Estimated by a model fitted to DFT

When an Ag2SO4(011) [Fddd]/Cu3TaTe4(110) [P-43m] junction is calculated with surrogate r2SCAN+rVV10, the work of separation is 0.75 J/m². We ran surrogate r2SCAN+rVV10 on a TiB(001) [Pnma]/CaO2(001) [I4/mmm] junction (remark: this method failed a lab check: work of separation) and found that its work of separation is 7.71 J/m². We ran surrogate r2SCAN+rVV10 on a TaB2(10-11) [P6/mmm]/Sc3InN(100) [Pm-3m] junction and found that its work of separation is 3.14 J/m². When the Al-ended 211 MAX-structured Ti2AlC(0001)/Pd(001) interface is calculated with surrogate r2SCAN+rVV10 (remark: this method has passed no lab check, and failed one on pairs that react), the work of separation is 5.14 J/m². When a TiTc(100) [Pm-3m]/FePt(001) [P4/mmm] junction is calculated with surrogate r2SCAN+rVV10, the work of separation is 4.98 J/m². When an AlF3(01-12) [R-3c]/Ba2HfS4(001) [I4/mmm] junction is calculated with surrogate r2SCAN+rVV10, the work of separation is 0.7 J/m². We ran surrogate r2SCAN+rVV10 on the rutile-structured MgF2(101)/Pd(111) interface (remark: this method failed a lab check: a work of adhesion's change between two substrates) and found that its work of separation is 0.61 J/m². We ran surrogate r2SCAN+rVV10 on an AuSn4(110) [Ccce]/NaScO2(10-14) [R-3m] junction (remark: this method failed a lab check: work of separation) and found that its work of separation is 0.5 J/m². When a Bi(01-12) [R-3m]/Mg(10-10) [P63/mmc] junction is calculated with surrogate r2SCAN+rVV10, the work of separation is 1.2 J/m². We ran surrogate r2SCAN+rVV10 on a Fe(100) [Im-3m]/Au(100) [Fm-3m] junction and found that its work of separation is 4.08 J/m². We ran surrogate r2SCAN+rVV10 on Cmcm YGe3(010) on P21/c MoO2(010) and found that its work of separation is 2.36 J/m². We ran surrogate r2SCAN+rVV10 on a KMgH3(110) [Pm-3m]/CuScO2(10-10) [P63/mmc] junction and found that its work of separation is 1.02 J/m². We ran surrogate r2SCAN+rVV10 on I4/mmm Gd2BiO2(001) on Pm-3m MgAg(110) and found that its work of separation is 1.66 J/m². We ran surrogate r2SCAN+rVV10 on a TaN(100) [Fm-3m]/WB(112) [I41/amd] junction and found that its work of separation is 3.63 J/m². We ran surrogate r2SCAN+rVV10 on a Mo3B2(100) [P4/mbm]/ZnAl2Te4(100) [I-4] junction (remark: this method failed a lab check: work of separation) and found that its work of separation is 1.87 J/m². We ran surrogate r2SCAN+rVV10 on Fe(110) on Ta2O5(110) (B-type pentoxide structure) (remark: this method failed a lab check: a work of adhesion's change between two substrates) and found that its work of separation is 1.39 J/m². We ran surrogate r2SCAN+rVV10 on Fm-3m TbAs(100) on F-43m CdSe(100) (remark: this method failed a lab check: work of separation) and found that its work of separation is 0.86 J/m². When a Ra(100) [Im-3m]/Rh(110) [Fm-3m] junction is calculated with surrogate r2SCAN+rVV10, the work of separation is 2.53 J/m². We ran surrogate r2SCAN+rVV10 on a NbN(100) [Fm-3m]/CsF(100) [Fm-3m] junction (remark: this method failed a lab check: work of separation) and found that its work of separation is 0.5 J/m². When Fm-3m MgO(100) on R-3m SnSb2Te4(0001) is calculated with surrogate r2SCAN+rVV10, the work of separation is 0.32 J/m². We ran surrogate r2SCAN+rVV10 on the TaN(10−10) (tungsten carbide type)/Cd(0001) interface (remark: this method has passed no lab check, and failed one on pairs that react) and found that its work of separation is 0.95 J/m². When a FeNi3(110) [Pm-3m]/Hf(10-11) [P63/mmc] junction is calculated with surrogate r2SCAN+rVV10, the work of separation is 4.52 J/m².